{"compound": "amorphous Ge28Al28Se44", "method": "ML-DFT-HSE06", "remark": "a learned potential made the glass", "predicted gap without tail states [eV]": 2.25}
{"compound": "amorphous As57Al43 oxynitride with 18% N", "method": "ML-DFT-r2SCAN", "remark": "a learned potential made the glass", "predicted gap with tail states [eV]": 2.89}
{"compound": "a-Ge0.34S0.66", "method": "ML-r2SCAN+D3", "remark": "a learned potential made the glass", "predicted gap without tail states [eV]": 2.30}
{"compound": "amorphous As80Y20 oxide", "method": "ML-DFT-HSE06", "remark": "a learned potential made the glass", "predicted gap with tail states [eV]": 4.55}
{"compound": "amorphous Si57Al37Ti6 oxynitride with 9% N", "method": "ML-DFT-r2SCAN", "remark": "a learned potential made the glass", "predicted gap with tail states [eV]": 2.70}
{"compound": "amorphous Si69Al31 oxynitride with 40% N", "method": "ML-DFT-HSE06", "remark": "a learned potential made the glass", "predicted gap with tail states [eV]": 4.55}
{"compound": "a-Ta0.32Si0.25Sc0.22Al0.21O1.945", "method": "ML-DFT-r2SCAN", "remark": "a learned potential made the glass", "predicted gap with tail states [eV]": 3.94}
{"compound": "a-Ga0.3Ge0.31Si0.05Te0.34", "method": "ML-DFT-HSE06", "remark": "a learned potential made the glass", "predicted gap without tail states [eV]": 1.61}
{"compound": "a-SiO2–Ta2O5–Y2O3 (85.7 mol% SiO2, 10.3 mol% Ta2O5, 4 mol% Y2O3)", "method": "ML-DFT-r2SCAN", "remark": "a learned potential made the glass", "predicted gap with tail states [eV]": 4.15}
{"compound": "a-Ge0.3Si0.14S0.56", "method": "ML-r2SCAN+D3", "remark": "a learned potential made the glass", "predicted gap without tail states [eV]": 2.09}
{"compound": "a-Ga0.07Si0.38Se0.55", "method": "ML-DFT-HSE06", "remark": "a learned potential made the glass", "predicted gap without tail states [eV]": 2.54}
{"compound": "a-Al0.59Ga0.28Mg0.13O1.435", "method": "ML-DFT-HSE06", "remark": "a learned potential made the glass", "predicted gap with tail states [eV]": 4.67}
{"compound": "a-Si0.65Y0.22Ta0.13O1.955", "method": "ML-DFT-HSE06", "remark": "a learned potential made the glass", "predicted gap with tail states [eV]": 5.38}
{"compound": "amorphous As50Al34Zr16 oxide", "method": "ML-DFT-HSE06", "remark": "a learned potential made the glass", "predicted gap with tail states [eV]": 4.90}
{"compound": "a-Mg0.57Si0.29Al0.14O1.36", "method": "ML-DFT-HSE06", "remark": "a learned potential made the glass", "predicted gap with tail states [eV]": 5.11}
{"compound": "a-Ga0.08Ge0.41Se0.47S0.04", "method": "ML-DFT-HSE06", "remark": "a learned potential made the glass", "predicted gap without tail states [eV]": 1.94}
{"compound": "amorphous V53Si37Sc10 oxynitride with 14% N", "method": "ML-DFT-r2SCAN", "remark": "a learned potential made the glass", "predicted gap with tail states [eV]": 2.20}
{"compound": "amorphous Al54Cd26Si11Ti9 oxide", "method": "ML-DFT-r2SCAN", "remark": "a learned potential made the glass", "predicted gap with tail states [eV]": 3.33}
{"compound": "a-SiSrMgOxNy (Si:Sr:Mg = 65:18:17, O:N = 73:27)", "method": "ML-DFT-r2SCAN", "remark": "a learned potential made the glass", "predicted gap with tail states [eV]": 3.48}
{"compound": "amorphous Si66Ta34 oxynitride with 28% N", "method": "ML-DFT-HSE06", "remark": "a learned potential made the glass", "predicted gap with tail states [eV]": 3.38}
{"compound": "a-Sb–S (30 at.% Sb and 70 at.% S)", "method": "ML-r2SCAN+D3", "remark": "a learned potential made the glass", "predicted gap without tail states [eV]": 1.42}
{"compound": "a-Si0.6Al0.2Sr0.2O1.7", "method": "ML-DFT-r2SCAN", "remark": "a learned potential made the glass", "predicted gap with tail states [eV]": 4.44}
{"compound": "a-Si0.2As0.04Te0.38S0.38", "method": "ML-r2SCAN+D3", "remark": "a learned potential made the glass", "predicted gap without tail states [eV]": 1.52}
{"compound": "a-Ge0.26Sb0.19Te0.06Se0.49", "method": "ML-r2SCAN+D3", "remark": "a learned potential made the glass", "predicted gap without tail states [eV]": 1.41}
{"compound": "a-GaMgScOxNy (Ga:Mg:Sc = 82:12:6, O:N = 69:31)", "method": "ML-DFT-HSE06", "remark": "a learned potential made the glass", "predicted gap with tail states [eV]": 3.25}
{"compound": "amorphous Si77Sr14Ti9 oxynitride with 7% N", "method": "ML-DFT-r2SCAN", "remark": "a learned potential made the glass", "predicted gap with tail states [eV]": 2.80}
{"compound": "a-TiGaYOxNy (Ti:Ga:Y = 59:23:18, O:N = 80:20)", "method": "ML-DFT-r2SCAN", "remark": "a learned potential made the glass", "predicted gap with tail states [eV]": 2.47}
{"compound": "amorphous Al45Y28Si23Cr4 oxide", "method": "ML-DFT-r2SCAN", "remark": "a learned potential made the glass", "predicted gap with tail states [eV]": 3.81}
{"compound": "amorphous Si73La21Ti6 oxynitride with 13% N", "method": "ML-DFT-HSE06", "remark": "a learned potential made the glass", "predicted gap with tail states [eV]": 4.15}
{"compound": "amorphous Ge29As29Te32S10", "method": "ML-DFT-HSE06", "remark": "a learned potential made the glass", "predicted gap without tail states [eV]": 1.46}
{"compound": "a-SiScTiOxNy (Si:Sc:Ti = 51:38:11, O:N = 81:19)", "method": "ML-DFT-r2SCAN", "remark": "a learned potential made the glass", "predicted gap with tail states [eV]": 2.57}
{"compound": "amorphous Sr56S44 oxynitride with 37% N", "method": "ML-DFT-HSE06", "remark": "a learned potential made the glass", "predicted gap with tail states [eV]": 3.72}